Machine-learning estimates, not calculations

1. crystalline InGaZnO4, with Ga and Zn ordered in rows, single F atom replacing O directly beside one Ag atom in place of a host In atom: surrogate HSE06 (remark: shallow levels aren't counted) transition level above valence band (+1/0) 0.37 eV
2. wurtzite AlN (P63mc), K_Al-Sc_Al pair: estimated HSE06 (remark: shallow levels aren't counted) ε(+1/0) above the valence band maximum 0.6 eV